Surrogate-model predictions

With ML-estimated HSE06, we obtain for an interstitial Mn atom adjacent to S on the As sublattice in In0.5Ga0.5As, with In and Ga in alternate (001) planes (the real alloy is mostly random) a binding energy of the neutral pair of 0.17 eV.